The following values are all machine-learning estimates of the named functional's results, rather than calculations or measurements. Some random noise has been added.

Method: ML-estimated HSE06; property: complex binding energy (sum of the two neutral formation energies minus that of the neutral pair); structure: the Sb_O substitutional defect and C at a site normally held by O in adjacent positions in the quartz-type GeO2 lattice; value: about 2.37 eV.
Using ML-estimated HSE06, we find that the defect-defect binding energy for In occupying one W site and an added Pd atom on top of the layer on neighbouring sites in monolayer WSe2 (remark: all defects neutral) is 1.67 eV.
The ML-estimated r2SCAN functional places the relaxed film-substrate work of separation for Zr(0001) bonded to rhombohedral trifluoride-type AlF3(11-20) with S impurities at 2.9e14 cm⁻² in between (remark: not checked against measurements) at 0.8 J/m².
For a single In atom replacing Si located at the Si(111)/Mo3Si boundary (remark: an idealized interface), the ML-estimated r2SCAN bulk-to-interface transfer energy (dopant energy at the best interface site minus that in the semiconductor) is about -0.81 eV.
Method: ML-estimated HSE06; property: pair binding energy; structure: Ta occupying one Si site paired with one Mn atom in place of a host Ge atom at nearest-neighbour distance in SiGe (F-43m) (remark: all defects neutral); value: about 2.3 eV.
This section concerns a defect pair in In0.5Ga0.5As, with In and Ga in alternate (001) planes (the real alloy is mostly random) with the Zr_Ga substitutional defect next to one Cr atom in place of a host In atom, whose neutral complex binding energy in ML-estimated HSE06 is 0.2 eV.
The predicted interstitial detachment energy (cost of moving the added interstitial far from the cluster, all species neutral) for the Fe interstitial attached to a single Al2V defect in Ge, using ML-estimated HSE06, is about 2.3 eV.
In the ML-estimated HSE06 description of P at a site normally held by N in the first coordination shell of a single O interstitial in BN (F-43m) (remark: all defects neutral), the defect-pair binding energy is 1.4 eV.
Here the neutral-pair binding energy for monolayer WSe2 with a single S atom replacing Se sitting right next to the B adatom is given by ML-estimated HSE06 as 0.85 eV.
For the pairwise binding energy for SiGe containing Li on the Ge sublattice and Ba on the Ge sublattice as nearest neighbours (remark: all defects neutral), the ML-estimated HSE06 value is 1.6 eV.
The solute segregation energy (energy with the dopant at its preferred interface site less that with it in the semiconductor) obtained with ML-estimated r2SCAN for a single Ga atom replacing Ge sitting between the PdIn film and the Ge(001) surface (remark: an idealized interface) is -0.6 eV.
For the dopant segregation energy (positive if the dopant prefers the semiconductor interior to every interface site) of Mg at a site normally held by Ge at the buried interface of CoSi (FeSi type)-covered Ge(001) (remark: an idealized interface), ML-estimated r2SCAN yields -2.11 eV.
